Estimates for ideal, clean interfaces

P-62m CaAgP(10-10) on P-62m CaAgAs(10-10) | surrogate r2SCAN+rVV10 | work of separation W_sep: 2.51 J/m^2
AuZn(111) deposited on LaRu2(100) | surrogate r2SCAN+rVV10 | work of separation W_sep: 3.09 J/m^2
bismuth oxytelluride (103) deposited on MgBe2N2(0001) | surrogate r2SCAN+rVV10 | work of separation W_sep: 0.71 J/m^2
P-3m1 Nd2O2Se(0001) on Fm-3m CaO(100) | surrogate r2SCAN+rVV10 | work of separation W_sep: 0.82 J/m^2
Im-3m Ta(100) on Pnma Ca2Si(001) | surrogate r2SCAN+rVV10 (remark: this method failed a lab check: work of separation) | work of separation W_sep: 1.9 J/m^2
P-3m1 Ti2O(01-11) on P4/mbm Ta3B2(100) | surrogate r2SCAN+rVV10 | work of separation W_sep: 3.72 J/m^2
platinum diselenide (0001) deposited on tantalum digermanide (0001) | surrogate r2SCAN+rVV10 | work of separation W_sep: 1 J/m^2
ThNi2(10-10) deposited on NbRh3(111) | surrogate r2SCAN+rVV10 | work of separation W_sep: 4.13 J/m^2